Estimates for ideal, clean interfaces

ML-predicted r2SCAN+rVV10 gives Cmcm SrSn(001) on I4/mmm Tb2O2Te(101) (remark: this method failed a lab check: work of separation) an interface separation energy of 0.86 J/m^2.
ML-predicted r2SCAN+rVV10 predicts that sodium bromide (110) on a Ba2ZnO3(010) substrate has an interface separation energy of 0.38 J/m^2.
ML-predicted r2SCAN+rVV10 predicts that P6/mmm BaAg5(10-10) on I4/mcm BaTe2(100) (remark: this method failed a lab check: work of separation) has an interface separation energy of 1.6 J/m^2.
ML-predicted r2SCAN+rVV10 predicts that lithium(110) on top of wurtzite-structured zinc oxide (11−20) (remark: this method failed a lab check: a work of adhesion's change between two substrates) has a work of interfacial separation per unit area of 1.85 J/m^2.
ML-predicted r2SCAN+rVV10 gives strontium(001) on top of TaN-terminated tantalum nitride (10−11) (tungsten carbide type) (remark: this method has passed no lab check, and failed one on pairs that react) a work of interfacial separation per unit area of 1.96 J/m^2.
ML-predicted r2SCAN+rVV10 gives dimolybdenum nitride (101) on a Zr3Al3C5(0001) substrate an interface separation energy of 3.5 J/m^2.
ML-predicted r2SCAN+rVV10 gives VNi3(112) on a tantalum diarsenide (10-1) substrate an interface separation energy of 2.92 J/m^2.
ML-predicted r2SCAN+rVV10 predicts that ZrIr3(111) on a platinum(111) substrate has an interface separation energy of 5.23 J/m^2.
ML-predicted r2SCAN+rVV10 gives TiRu(111) on a hexagonal silicon nitride (10-10) substrate (remark: this method failed a lab check: work of separation) an interface separation energy of 3.46 J/m^2.
ML-predicted r2SCAN+rVV10 gives Zr9S2(001) on a niobium arsenide (001) substrate an interface separation energy of 4.26 J/m^2.
ML-predicted r2SCAN+rVV10 predicts that Ga2AsP(001) [zincblende (100)] on a strontium hafnate (010) substrate has an interface separation energy of 1.53 J/m^2.
ML-predicted r2SCAN+rVV10 predicts that copper(II) sulfide (0001) on a HfIr3(111) substrate has an interface separation energy of 2.54 J/m^2.